Approximate values from a learned model.

Q: What does ML-r2SCANh give for orthorhombic B₂KNa₃O₈Tc [I2₁2₁2₁]?
A: The static dielectric constant is 7.4.

Q: What does ML-r2SCAN+rVV10 and HSE06 give for Cs2CoS2 [P21]?
A: The static dielectric constant is 7.7.

Q: What does ML-HSE06 give for Ba$_{2}$MnOF$_{6}$ [Cc, No. 9]?
A: The static dielectric constant is 11.1.

Q: What does ML-r2SCAN and r2SCAN+rVV10 give for SrLaAuS2Se [Cmcm]?
A: The static dielectric constant is 16.8.

Q: What does ML-r2SCAN and r2SCAN+rVV10 give for NaCrGeS$_{3}$ [P2$_{1}$/m, No. 11]?
A: The static dielectric constant is 15.5.

Task: estimate the ML-r²SCAN result for Na$_{4}$Ti$_{5}$Si$_{2}$Sn$_{2}$O$_{20}$ [P1, No. 1].
Answer: static dielectric constant 23.5

Q: What does ML-r2SCANh give for ZnSnO$_{2}$ [C2/m, No. 12]?
A: The static dielectric constant is 17.3.

Q: What does ML-r2SCAN and HSE06 give for MnSc2O4 [Imma]?
A: The static dielectric constant is 15.4.